A fitted model's guesses for real and hypothetical materials:

[ML-r2SCAN] Ba4MnFePd2 (I4/mmm): Drude plasma frequency = 1.8 eV
[ML-r2SCAN] La3Co2Sn2 (Immm): Drude plasma frequency = 1.8 eV
[ML-r2SCAN] La2Ir3Ge (R-3m): Drude plasma frequency = 4.5 eV
[ML-r2SCAN] Ti3Al2Sn (Cmmm): Drude plasma frequency = 3.6 eV
[ML-r2SCAN] Mg3AuAl (C2/m): Drude plasma frequency = 5.9 eV
[ML-r2SCAN] La4InGe (P21/m): Drude plasma frequency = 1.7 eV
[ML-r2SCAN] ZnNi5As2 (Immm): r2SCAN plasma frequency = 3.9 eV
[ML-r2SCAN] Mg3V2Ni18 (Fd-3m): Drude plasma frequency = 2.5 eV
[ML-r2SCAN+rVV10] YbMn2Ga3P4Pb2 (Cm): Drude plasma frequency = 1.8 eV
[ML-r2SCAN+rVV10] Sc5Cu2Te2 (Cmcm): Drude plasma frequency = 1.8 eV
[ML-r2SCAN] In5PdCr6 (Immm): Drude plasma frequency = 2.8 eV
[ML-r2SCAN+rVV10] DyNi3Te8 (R-3m): Drude plasma frequency = 2.9 eV